Estimated by a model fitted to DFT

When a nearest-neighbor pair of a Ti atom occupying an In site and substitutional O on the P sublattice in zinc-blende InP (F-43m) is calculated with surrogate HSE06 (remark: shallow levels aren't counted), the energy of the +2/+1 transition below the conduction band bottom is 0.79 eV.
When an Y atom occupying a La site beside Be in place of one La atom in hexagonal La2O3 (P-3m1) is calculated with ML-HSE06 (remark: shallow levels aren't counted), the -1/-3 level below the conduction band minimum is 0.26 eV.
We ran estimated HSE06 on substitutional Ge on the Mo site and the Sn_Mo substitutional defect on neighbouring sites in 2H-MoS2 (P63/mmc) (remark: shallow levels aren't counted) and found that its distance of the 0/-1 level below the conduction band is 1.36 eV.
We ran surrogate HSE06 on Si occupying one Zn site adjacent to C on the O sublattice in wurtzite ZnO (P63mc) (remark: shallow levels aren't counted) and found that its energy of the +2/+1 transition below the conduction band bottom is 1.92 eV.
When the W-on-Al substitution adjacent to one Sn atom in place of a host Al atom in α-Al2O3 (R-3c) is calculated with ML-predicted HSE06 (remark: shallow levels aren't counted), the -1/-2 transition level relative to the CBM (downward) is 1.22 eV.
We ran ML-predicted HSE06 on a complex of an iron interstitial and a manganese interstitial in zinc-blende CdTe (F-43m) (remark: shallow levels aren't counted) and found that its CBM-referenced depth of ε(+3/+2) is 1.38 eV.
When the Si_Ti-Cr_i complex in rutile TiO2 (P42/mnm) is calculated with ML-predicted HSE06 (remark: shallow levels aren't counted), the transition level below conduction band (+3/+2) is 1.7 eV.
When a Mg_Sn substitution beside an Al atom occupying a Sn site in rutile SnO2 (P42/mnm) is calculated with surrogate HSE06 (remark: shallow levels aren't counted), the depth of the -1/-2 level below the CBM is 1.29 eV.
When Mn at a site normally held by In with Sc substituting for In as its nearest neighbour in InGaZnO4 (P2/m) (an ordered alloy) is calculated with ML-predicted HSE06 (remark: shallow levels aren't counted), the +1/0 thermodynamic level below the CBM is 2.07 eV.
When a nearest-neighbor pair of substitutional Zn on the Si sublattice and a Cu atom occupying a Si site in α-quartz SiO2 is calculated with surrogate HSE06 (remark: shallow levels aren't counted), the -2/-3 thermodynamic level below the CBM is 3.71 eV.
When the first-neighbour pair formed by As at a site normally held by F and the In-on-Ca substitution in fluorite CaF2 is calculated with surrogate HSE06 (remark: shallow levels aren't counted), the distance of the +1/0 level below the conduction band is 5.26 eV.
We ran ML-estimated HSE06 on interstitial B next to interstitial Na in bulk hexagonal BN (remark: shallow levels aren't counted) and found that its +2/+1 thermodynamic level below the CBM is 3.26 eV.